Estimates for ideal, clean interfaces

hexagonal CaAgAs (10-10) deposited on orthorhombic Ag3PS4 (100) / ML-r2SCAN+rVV10 / work of separation W_sep 1.41 J m-2
palmierite-type Ba3V2O8 (01-12) deposited on tetragonal CuGaSe2 (110) / ML-r2SCAN+rVV10 / work of separation W_sep 0.8 J m-2
hexagonal AuSn (10-11) deposited on trigonal Li2CeN2 (0001) / ML-r2SCAN+rVV10 (remark: this method failed a lab check: work of separation) / work of separation W_sep 0.98 J m-2
cubic Ir (111) deposited on hexagonal PbI2 (0001) / ML-r2SCAN+rVV10 (remark: this method failed a lab check: work of separation) / work of separation W_sep 0.53 J m-2
cubic Cu3TaSe4 (110) deposited on rhombohedral SrCN2 (01-12) / ML-r2SCAN+rVV10 / work of separation W_sep 0.73 J m-2
P-1 Nb2Se9(001) on Fdd2 Ba3P4(010) / ML-r2SCAN+rVV10 / work of separation W_sep 0.85 J m-2
rhombohedral Pt2Te3 (0001) deposited on cubic V3Ge (111) / ML-r2SCAN+rVV10 / work of separation W_sep 2.41 J m-2
cubic TaC (100) deposited on cubic KBr (110) / ML-r2SCAN+rVV10 (remark: this method failed a lab check: work of separation) / work of separation W_sep 0.46 J m-2
P4/mmm NbRu(111) on Pmmn Cu3Sn(100) / ML-r2SCAN+rVV10 / work of separation W_sep 3.6 J m-2
cubic Nb3Pt (111) deposited on L12 Ni3Si (111) / ML-r2SCAN+rVV10 / work of separation W_sep 4.16 J m-2
α-MoGe2 (100) deposited on cubic CaO (100) / ML-r2SCAN+rVV10 (remark: this method failed a lab check: work of separation) / work of separation W_sep 0.86 J m-2
orthorhombic AgCuS (100) deposited on hexagonal SrAgP (10-10) / ML-r2SCAN+rVV10 / work of separation W_sep 0.91 J m-2
cubic LaSb (100) deposited on cubic CeO2 (111) / ML-r2SCAN+rVV10 (remark: this method failed a lab check: work of separation) / work of separation W_sep 1.09 J m-2
cubic Ba2MgWO6 (110) deposited on rhombohedral BaTiO3 (11-20) / ML-r2SCAN+rVV10 / work of separation W_sep 0.94 J m-2
Fm-3m Cu(100) on Fm-3m TbN(100) / ML-r2SCAN+rVV10 (remark: this method failed a lab check: work of separation) / work of separation W_sep 1.79 J m-2
CuPd (110)/Si2N2O (110) stack / ML-r2SCAN+rVV10 (remark: this method failed its lab check) / work of separation W_sep 1.88 J m-2
cubic Ir (110) deposited on trigonal Ge2Sb2Te5 (0001) / ML-r2SCAN+rVV10 (remark: this method failed a lab check: work of separation) / work of separation W_sep 2.13 J m-2
Pm-3m Ti3AlC(100) on Pm-3m YB6(111) / ML-r2SCAN+rVV10 / work of separation W_sep 2.89 J m-2
orthorhombic SrCaGe (100) deposited on orthorhombic Si2N2O (010) / ML-r2SCAN+rVV10 / work of separation W_sep 2.49 J m-2
cubic ZrB12 (110) deposited on orthorhombic W2C (010) / ML-r2SCAN+rVV10 / work of separation W_sep 4.69 J m-2
cubic TiN (100) deposited on orthorhombic LaRh (001) / ML-r2SCAN+rVV10 / work of separation W_sep 1.57 J m-2
cubic CoAl (110) deposited on hexagonal Mg (0001) / ML-r2SCAN+rVV10 / work of separation W_sep 2.32 J m-2
fcc Co (111) deposited on hexagonal NbSe2 (0001) / ML-r2SCAN+rVV10 / work of separation W_sep 1.73 J m-2
cubic PdCu3 (111) deposited on B2 TiTc (110) / ML-r2SCAN+rVV10 / work of separation W_sep 4.13 J m-2